Estimated by a model fitted to DFT

Pnma Mg2SiO4(101) grown on P6_3/mmc YCuO2(11-20) / ML-estimated r2SCAN+rVV10 / separation work 2.1 J/m2
P4/mbm Hf3Ge2(110) grown on Pnma GdAlO3(100) / ML-estimated r2SCAN+rVV10 (remark: this method failed a lab check: work of separation) / separation work 2.7 J/m2
Immm RbO(011) grown on Fd-3m Mg2GeO4(111) / ML-estimated r2SCAN+rVV10 / separation work 0.8 J/m2
P4/mmm NbRu(110) on P21/m ZrSe3(001) / ML-estimated r2SCAN+rVV10 (remark: this method failed a lab check: work of separation) / separation work 2.4 J/m2
AgMg(110) bonded to BiOCl(001) / ML-estimated r2SCAN+rVV10 (remark: this method failed a lab check: a work of adhesion's change between two substrates) / ideal work of separation (W_sep) 0.4 J/m2
Pnma Ni2Si(001) on Im-3m Na(110) / ML-estimated r2SCAN+rVV10 / separation work 1.7 J/m2
Fm-3m ZrC(100) grown on P4_2/mnm ZnF2(101) / ML-estimated r2SCAN+rVV10 (remark: this method failed a lab check: work of separation) / separation work 1.2 J/m2
I4/mmm WSi2(001) on I-42d ZnGeAs2(110) / ML-estimated r2SCAN+rVV10 (remark: this method failed a lab check: work of separation) / separation work 1.6 J/m2
Pm-3m ErMg(100) grown on I4/mmm Ba2SnO4(001) / ML-estimated r2SCAN+rVV10 (remark: this method failed a lab check: work of separation) / separation work 1.6 J/m2
P4/mmm MnPt(110) grown on P4_2/mnm TiO2(110) / ML-estimated r2SCAN+rVV10 (remark: this method failed a lab check: work of separation) / separation work 1.4 J/m2
Fm-3m K2Te(110) grown on Pnma LaLuO3(100) / ML-estimated r2SCAN+rVV10 / separation work 0.9 J/m2
Cmcm ZrSi2(010) grown on Fm-3m RbBr(100) / ML-estimated r2SCAN+rVV10 (remark: this method failed a lab check: work of separation) / separation work 0.3 J/m2
Fm-3m Fe3Si(111) grown on R-3m Bi2GeTe4(0001) / ML-estimated r2SCAN+rVV10 (remark: this method failed a lab check: work of separation) / separation work 1.5 J/m2
P6_3/mmc Lu(10-10) grown on P6/mmm HfB2(0001) / ML-estimated r2SCAN+rVV10 / separation work 5.5 J/m2
P-6m2 NbN(10-10) on Fm-3m LaMg3(100) / ML-estimated r2SCAN+rVV10 / separation work 2.4 J/m2
Fm-3m Ac(111) on P-3m1 Ti2O(0001) / ML-estimated r2SCAN+rVV10 / separation work 2.7 J/m2
Pb(111) bonded to ThO2(110) / ML-estimated r2SCAN+rVV10 (remark: this method failed a lab check: a work of adhesion's change between two substrates) / ideal work of separation (W_sep) 0.6 J/m2
CuPd(110) bonded to YVO4(110) / ML-estimated r2SCAN+rVV10 (remark: this method failed a lab check: a work of adhesion's change between two substrates) / ideal work of separation (W_sep) 0.8 J/m2
Fm-3m Co(110) grown on P6_3/mmc ScTe(10-11) / ML-estimated r2SCAN+rVV10 / separation work 2.8 J/m2
Fm-3m SrF2(111) grown on R-3c NdAlO3(10-11) / ML-estimated r2SCAN+rVV10 / separation work 0.9 J/m2
P2_1/m Pt6Si5(001) grown on P4/mmm BaNb4O6(100) / ML-estimated r2SCAN+rVV10 / separation work 2.8 J/m2
Pnma LaYO3(100) grown on P-4m2 InGaAs2(001) [zincblende (100)] / ML-estimated r2SCAN+rVV10 / separation work 1.1 J/m2
P6/mmm YSi2(11-20) grown on R-3m RbSmO2(0001) / ML-estimated r2SCAN+rVV10 (remark: this method failed a lab check: work of separation) / separation work 0.3 J/m2
Cmcm TaB(001) on P63/mmc BN(0001) / ML-estimated r2SCAN+rVV10 (remark: this method failed a lab check: work of separation) / separation work 0.8 J/m2